# A fitted model's guesses for materials that may not exist

* Gd2GeO5 [P21/c, monoclinic], As-for-Ge substitution, in the growth that favours it most: ML-r2SCAN with HSE06 band edges (remark: further charges may be stable) formation energy (EF = Eg/2) 0.2 eV
* Si3N4 [P63/m, hexagonal], S-for-N substitution, in the growth that favours it most: ML-r2SCAN with HSE06 band edges (remark: further charges may be stable) formation energy (EF = Eg/2) 3.4 eV
* ordered GaAs0.5P0.5 [I-42d, tetragonal], H interstitial defect: an ML model of the study of a defect (r2SCAN, against HSE06's band edges) (remark: further charges may be stable) defect formation energy (DFE) with EF at the center of the band gap, under defect-favoring growth conditions 2.2 eV
* Li5NbO5 [C2/m, monoclinic], I-for-O substitution, in the growth that favours it most: ML-r2SCAN with HSE06 band edges (remark: further charges may be stable) formation energy (EF = Eg/2) 1.5 eV
* Sb2Te2S [R-3m, rhombohedral], antisite S on the Sb sublattice, in the growth that favours it most: ML-r2SCAN+rVV10 with HSE06 band edges (remark: further charges may be stable) formation energy (EF = Eg/2) 1.3 eV
* Y2MgS4 [Fd-3m, cubic], Al-for-Mg substitution, in the growth that favours it most: ML-r2SCAN+rVV10 with HSE06 band edges (remark: further charges may be stable) formation energy (EF = Eg/2) -0.6 eV
* Na3YBr6 [P21/c, monoclinic], Cu interstitial defect: an ML model of the study of a defect (r2SCAN+rVV10, against HSE06's band edges) (remark: further charges may be stable) defect formation energy (DFE) with EF at the center of the band gap, under defect-favoring growth conditions 1.2 eV
* Bi12SnO20 [I23, cubic], Fe-for-Sn substitution: an ML model of the study of a defect (r2SCAN, against HSE06's band edges) (remark: further charges may be stable) defect formation energy (DFE) with EF at the center of the band gap, under defect-favoring growth conditions -0.5 eV